Learned estimates of DFT results for possibly hypothetical materials

[ML-r2SCAN+rVV10] Ge0.14Sb0.67Te0.19 glass (remark: a learned potential made the glass): formation energy = 0.11 eV atom⁻¹
[ML-r2SCAN+rVV10] amorphous Sn53Al32In15 oxide (remark: a learned potential made the glass): formation energy = -2.17 eV atom⁻¹
[ML-r2SCAN+rVV10] Ga0.65Zn0.24W0.11O1.545 glass (remark: a learned potential made the glass): formation energy = -1.95 eV atom⁻¹
[ML-r2SCAN+rVV10] Al0.68P0.22Ta0.1O1.82 glass (remark: a learned potential made the glass): formation energy = -3.00 eV atom⁻¹
[ML-r2SCAN+rVV10] Mg0.83Si0.17O1.17 glass (remark: a learned potential made the glass): formation energy = -2.94 eV atom⁻¹
[ML-r2SCAN+rVV10] zirconium boron oxynitride glass (B/(Zr+B) = 0.21, N/(N+O) = 0.35) (remark: a learned potential made the glass): formation energy = -2.72 eV atom⁻¹
[ML-r2SCAN] glassy Ba0.47Al0.16B0.37 (remark: a learned potential made the glass): formation energy = -0.29 eV atom⁻¹
[ML-r2SCAN+rVV10] Ti0.42Zr0.36Al0.22O1.89 glass (remark: a learned potential made the glass): formation energy = -3.42 eV atom⁻¹